Output of a DFT surrogate for real and hypothetical materials:

Calculations on Sc4N2SeO2 (C2/m, No. 12) with ML-r2SCAN yield a zero-point energy of 63 meV atom⁻¹. Calculations on Dy2MnCu4Sb (Fm-3m) with ML-r2SCAN yield a zero-point energy of 22 meV atom⁻¹. With ML-r2SCAN, we obtain for Cs2NaAlF6 (R-3m) a zero-point energy of 46 meV atom⁻¹. Calculations on CoTiTaO6 (P42nm, No. 102) with ML-r²SCAN+U yield a zero-point energy of 75 meV atom⁻¹.